Surrogate-model predictions

With estimated HSE06 hybrid DFT, we obtain for Pt on Ge's site next to interstitial Li in diamond-cubic Ge [Fd-3m] (remark: shallow levels aren't counted) a (−1/0) defect level above the top of the valence band of 0.43 eV. With ML-estimated HSE06 hybrid DFT, we obtain for C on O's site next to interstitial Be in HfZrO4 [Pc] (an ordered alloy) (remark: shallow levels aren't counted) a (−2/0) defect level above the top of the valence band of 5.05 eV. With ML-estimated HSE06 hybrid DFT, we obtain for a carbon–fluorine defect pair (C_B–F_N) in hexagonal BN (remark: shallow levels aren't counted) a (+1/+2) defect level above the top of the valence band of 0.92 eV. Calculations on a fluorine–scandium defect pair (F_O–Sc_Si) in alpha-quartz SiO2 [P3_221, #154] with ML-HSE06 hybrid DFT (remark: shallow levels aren't counted) yield a (−2/0) defect level above the top of the valence band of 6.56 eV. Calculations on a fluorine–phosphorus defect pair (F_O–P_Mg) in MgO [Fm-3m, #225] with surrogate HSE06 hybrid DFT (remark: shallow levels aren't counted) yield a (−1/0) defect level above the top of the valence band of 5.9 eV. Calculations on a nitrogen–rhenium defect pair (N_As–Re_Ga) in cubic GaAs with ML-HSE06 hybrid DFT (remark: shallow levels aren't counted) yield a (+1/+2) defect level above the top of the valence band of 0.07 eV. Calculations on a bismuth–vacancy defect pair (Bi_C–Va_C) in 3C-SiC with ML-predicted HSE06 hybrid DFT (remark: shallow levels aren't counted) yield a (0/+1) defect level above the top of the valence band of 1.77 eV. Calculations on an aluminum–copper defect pair (Al_Ga–Cu_i) in beta-Ga2O3 with surrogate HSE06 hybrid DFT (remark: shallow levels aren't counted) yield a (−1/+1) defect level above the top of the valence band of 4.12 eV. With estimated HSE06 hybrid DFT, we obtain for a boron–phosphorus defect pair (B_Hf–P_O) in monoclinic HfO2 [P2_1/c, #14] (remark: shallow levels aren't counted) a (+2/+4) defect level above the top of the valence band of 2.26 eV. Calculations on a beryllium–magnesium defect pair (Be_In–Mg_In) in bixbyite In2O3 [Ia-3, #206] with estimated HSE06 hybrid DFT (remark: shallow levels aren't counted) yield a (−1/0) defect level above the top of the valence band of 1.49 eV. With estimated HSE06 hybrid DFT, we obtain for a carbon dopant on a germanium site adjacent to vanadium at an interstitial site in α-quartz GeO2 (remark: shallow levels aren't counted) a (−1/0) defect level above the top of the valence band of 5.05 eV. With ML-HSE06 hybrid DFT, we obtain for a silicon–nitrogen defect pair (Si_La–N_i) in hexagonal La2O3 (remark: shallow levels aren't counted) a (−2/0) defect level above the top of the valence band of 4.64 eV. With ML-HSE06 hybrid DFT, we obtain for an arsenic–strontium defect pair (As_Al–Sr_La) in rhombohedral LaAlO3 [R-3c, #167] (remark: shallow levels aren't counted) a (−3/−1) defect level above the top of the valence band of 4.92 eV. With ML-HSE06 hybrid DFT, we obtain for a lithium–nitrogen defect pair (Li_In–N_P) in zinc-blende InP [F-43m, #216] (remark: shallow levels aren't counted) a (−1/0) defect level above the top of the valence band of 0.19 eV. With ML-predicted HSE06 hybrid DFT, we obtain for a manganese–silicon defect pair (Mn_Ca–Si_Ca) in CaF2 [Fm-3m, #225] (remark: shallow levels aren't counted) a (0/+1) defect level above the top of the valence band of 6.51 eV. Calculations on an arsenic–niobium defect pair (As_O–Nb_Al) in α-Al2O3 with estimated HSE06 hybrid DFT (remark: shallow levels aren't counted) yield a (+4/+5) defect level above the top of the valence band of 0.86 eV. Calculations on Si on Al's site next to interstitial C in wurtzite AlN [P63mc] with ML-estimated HSE06 hybrid DFT (remark: shallow levels aren't counted) yield a (−1/0) defect level above the top of the valence band of 3.32 eV. With estimated HSE06 hybrid DFT, we obtain for a potassium–sodium defect pair (K_i–Na_i) in C [Fd-3m, #227] (remark: shallow levels aren't counted) a (0/+2) defect level above the top of the valence band of 4.65 eV. Calculations on a carbon–lithium defect pair (C_Ga–Li_i) in hexagonal GaN with ML-estimated HSE06 hybrid DFT (remark: shallow levels aren't counted) yield a (0/+1) defect level above the top of the valence band of 2.9 eV. Calculations on an aluminum–manganese defect pair (Al_Si–Mn_i) in zinc-blende Si0.5Ge0.5 (compositionally ordered alloy) with surrogate HSE06 hybrid DFT (remark: shallow levels aren't counted) yield a (0/+1) defect level above the top of the valence band of 0.57 eV. With surrogate HSE06 hybrid DFT, we obtain for C on Si's site next to interstitial Be in diamond cubic Si [Fd-3m] (remark: shallow levels aren't counted) a (0/+1) defect level above the top of the valence band of 0.31 eV. With ML-predicted HSE06 hybrid DFT, we obtain for Se on O's site next to interstitial Li in cubic Y2O3 [Ia-3] (remark: shallow levels aren't counted) a (−1/0) defect level above the top of the valence band of 5.29 eV. Calculations on C on Sn's site next to Ta on Sn's site in rutile SnO2 [P42/mnm] with ML-HSE06 hybrid DFT (remark: shallow levels aren't counted) yield a (+1/+2) defect level above the top of the valence band of 0.3 eV. Calculations on In on Zn's site next to interstitial Cr in wurtzite ZnO [P63mc] with ML-HSE06 hybrid DFT (remark: shallow levels aren't counted) yield a (+1/+2) defect level above the top of the valence band of 1.73 eV.